Predictions of a model fitted to DFT for known or invented materials (not simulated directly):

NbZr35C36 in P3m1 by ML-r2SCAN → estimated bandgap 0.00 eV
Ag2MgGeS4 in Pc, at 300 K by ML-r2SCAN+rVV10 → lattice thermal conductivity κ_pure of isotopically pure material 0.55 W/m·K
monoclinic ordered Hf0.25Zr0.75BTe2 in No. 5 by ML-r2SCAN+rVV10 → plasma frequency ω_p 1.78 eV
amorphous La0.8Zr0.2O1.16N0.29/GaN by ML-r2SCAN with hybrid band edges (remark: a learned potential made the glass; this method failed a lab check) → conduction band offset (CBO, the insulator minus the semiconductor) 1.14 eV
FeCu on amorphous HfO2 by ML-r2SCAN (remark: a learned potential made the glass; this method failed a lab check) → effective work function 4.04 eV
junction between La0.5Bi0.5Al0.25Sc0.75O3 and SrSnO3 (substrate: AgTaO3(001)) by an ML model of a dielectric-dependent hybrid + spin-orbit coupling (remark: this method failed a lab check) → band offset CBM(second layer) − CBM(first layer) -0.66 eV
P63/mmc Ti(0001) on I-42m Cu2CdSiTe4(001) by ML-r2SCAN+rVV10 with HSE06 band edges (remark: this method failed a lab check) → n-type Schottky barrier 0.75 eV
Cd(0001)/AgCuS(001) interface by ML-r2SCAN+rVV10 (remark: this method failed a lab check) → work of separation W_sep 1.10 J/m2